Compound	Symmetry	Case	Theory	Result
monoclinic Sr$_{2}$Mg$_{2}$As$_{2}$O	C2/m	at a temperature of 300 K	ML-DFT-r2SCAN	frequency at which the normalised accumulated lattice thermal conductivity reaches 50% 53.3 1/cm
R$\bar{3}$m Sb(0001) on top of R3c BiAlO$_{3}$(11$\bar{2}$0)	-	-	ML-r2SCAN+rVV10	shortest interatomic distance across the interface 2.47 Å